ML-r2SCAN gives the BeGa2SiN4 (1 2 0) surface in Pna21, #33 a valence band maximum below the vacuum level of 5.6 eV.
ML-r2SCAN predicts that KBC3BrF9 in P213 has a formation enthalpy of -1.8 eV/atom.
ML-r2SCAN gives Au3TaS4 in P-43m, #215 an average linear thermal expansion coefficient at 300 K of 12 ×10⁻⁶ K⁻¹.
ML-r2SCAN predicts that Zr2SeCu3 in P63/mmc, #194 has an estimated VBM–CBM gap of 0.0 eV.
ML-r²SCAN+U, with HSE06's ε∞ gives LiMnCrO4 in P4122, #91 a low-frequency dielectric constant of 10.
ML-r2SCAN gives the Ta5CrFe4 (1 0 0) surface in P4/mmm, #123 a surface formation energy of 3.0 J/m^2.
ML-r²SCAN+rVV10 gives Sr(BrO2)2 in Ccce, #68 (evaluated at temperature T = 300 K) an isotope-pure lattice thermal conductivity (LTC) of 2.7 W m⁻¹ K⁻¹.
ML-r²SCAN+U predicts that the vanadium–manganese anti-site defect pair in Sr2MnV2O8(OH) in P-1, #2 (charge: 0) has an antisite pair formation energy (nearby sites) of 0.8 eV.
ML-r²SCAN+rVV10 gives Tl(0001) on B-ended W2B(001) (CuAl2 structure) (remark: this method failed a lab check) a separation work of 1.5 J/m^2.
ML-BEEF-vdW, on RPBE's structures predicts that the CaZr3N4 (1 1 0) surface in Pm-3m, #221 has a CO adsorption energy (BEEF-vdW) of -1.1 eV.
an ML model of the study of a defect (r²SCAN+rVV10, against HSE06's band edges) gives the H_i defect in In2Ga8As9P in P1, #1 (remark: further charges may be stable) a defect formation energy (DFE) with E_F at the center of the band gap, under defect-favoring growth conditions of 1.9 eV.
ML-r2SCAN gives the neutral Vac_O defect in NiAs2O6 in P42/mnm, #136 (oxygen-rich environment) a formation enthalpy of 3.4 eV.
ML-r2SCAN gives Mg3MoO6 in R-3c, #167 a bulk modulus K of 145 GPa.
ML-r2SCAN gives the (110) surface of CaScBS4 in Cmcm (from the bulk band edges) a valence band maximum below the vacuum level of 6.0 eV.
ML-r²SCAN+rVV10 gives C15H13GaN2O4 in P-1, #2 an estimated VBM–CBM gap of 2.9 eV.
ML-r²SCAN+U gives Ag2SnF6 in P-31m, #162 a hole eff. mass of 8 m0.